Estimates, from a fitted model

Table. ML-estimated band gap [electronvolts].
RbGa5S6 2.85
Tb(InO2)3 3.18
K2ZrF2(SeO3)2 4.77
CaZn3Cd9S6Cl14 3.33
Br6ErRb3 5.30
cubic CdCo2Se4 (Fd-3m, no. 227) 0.63
As0.48P0.52 0.21
Te0.58Se0.42 0.89